Estimated by a model fitted to DFT

compound & system & theory & remark & result \\
\hline
beta-Si3N4 & Si on the N site complexed with Cd at the Si position & surrogate HSE06 hybrid DFT & shallow levels aren't counted & (1+/0) charge transition level above the VBM 2.43 eV \\
romarchite (SnO) & N at the O position complexed with C at the O position & ML-HSE06 hybrid DFT & shallow levels aren't counted & (4+/3+) charge transition level above the VBM 0.03 eV \\